compound	symmetry	method	n(0)
hafnium vanadium oxide (HfV₄O₁₂)	R-3, No. 148	ML-r2SCAN shifted to the HSE06 gap	2.04
NiGa2MoO6	C2/c	ML-r2SCAN+U shifted to the HSE06 gap	2.11
C₄H₅BrN₂S	Pca2₁, No. 29	ML-r2SCAN+rVV10 shifted to the HSE06 gap	1.91
Pd2AuF8	C2/m	ML-r2SCAN+rVV10 shifted to the HSE06 gap	2.37
Li₂C₂N₈·2H₂O	P-1, No. 2	ML-r2SCAN+rVV10 shifted to the HSE06 gap	1.69
Cd₂Cl₂I₃Se₂Sn₃	P3, No. 143	ML-r2SCAN+rVV10 shifted to the HSE06 gap	2.60
lithium radium titanium fluoride (LiRaTiF₆)	C2, No. 5	ML-r2SCAN+U shifted to the HSE06 gap	1.473
Fr2BaO6	I4/mmm	ML-r2SCAN+U+rVV10 shifted to the HSE06 gap	1.74
K2GeSi6O15	P-1	ML-r2SCAN shifted to the HSE06 gap	1.542
Bi₂Ca₄O₁₃Ti₂Zr	P2₁, No. 4	ML-r2SCAN shifted to the HSE06 gap	2.18
C18H20O4	P-1	ML-r2SCAN+rVV10 shifted to the HSE06 gap	1.72
Ba5Ra2Er6O20	P2/c	ML-r2SCAN shifted to the HSE06 gap	1.93
Gd3ZnNiSnMoO11	P-1	ML-r2SCAN+U shifted to the HSE06 gap	2.20
PbSSe₂	C2, No. 5	ML-r2SCAN shifted to the HSE06 gap	3.35
C₅H₉SbO₅Rh	P-1, No. 2	ML-r2SCAN+rVV10 shifted to the HSE06 gap	1.83
As₂I₉Rb₃	P6₃/mmc, No. 194	ML-r2SCAN+rVV10 shifted to the HSE06 gap	2.50
CuLaSSe₂Sr	Cmcm, No. 63	ML-r2SCAN+rVV10 shifted to the HSE06 gap	2.53
silver gold iodide (AgAuI₃)	P2₁/c, No. 14	ML-r2SCAN shifted to the HSE06 gap	3.36
O₃₂PoZr₁₅	P1, No. 1	ML-r2SCAN shifted to the HSE06 gap	2.17
Cl₈HfI₄MoTl₄	P1, No. 1	ML-r2SCAN+rVV10 shifted to the HSE06 gap	2.23
KSSeY	P2₁/m, No. 11	ML-r2SCAN shifted to the HSE06 gap	2.18
P₂PaS₆Tl	P2₁/c, No. 14	ML-r2SCAN+rVV10 shifted to the HSE06 gap	2.49
F₆InMgSb	P3, No. 143	ML-r2SCAN+rVV10 shifted to the HSE06 gap	1.73
barium zirconium oxide (Ba₆ZrO₈)	Fm-3m, No. 225	ML-r2SCAN shifted to the HSE06 gap	1.88
lithium manganese rhodium fluoride (LiMnRhF₆)	P-31c, No. 163	ML-r2SCAN shifted to the HSE06 gap	1.68
lithium scandium chloride (Li₃ScCl₆)	C2, No. 5	ML-r2SCAN+rVV10 shifted to the HSE06 gap	1.75
Cs2KPaF8	I-4m2	ML-r2SCAN shifted to the HSE06 gap	1.494
cesium potassium silver bromide (CsK₂AgBr₄)	Cmcm, No. 63	ML-r2SCAN+rVV10 shifted to the HSE06 gap	1.70
CuLu2O7	P-1	ML-r2SCAN+U shifted to the HSE06 gap	2.43
C₁₄H₁₂Cl₂N₂O	P-1, No. 2	ML-r2SCAN+rVV10 shifted to the HSE06 gap	1.84
Ba₂Cu₆Fe₃O₁₂Ti	C2/m, No. 12	ML-r2SCAN+U shifted to the HSE06 gap	2.31
C₃₈H₃₂B₄P₂	P-1, No. 2	ML-r2SCAN+rVV10 shifted to the HSE06 gap	1.84